Predictions of a model fitted to DFT for known or invented materials.

formula	symmetry	method	result
Rb$_5$ReN$_4$	Pmmn	ML-r²SCAN	electron effective mass m* 0.75 m_0
Rb$_2$TaBr$_4$F$_2$	P2$_1$	ML-HSE	estimated energy band gap 2.17 eV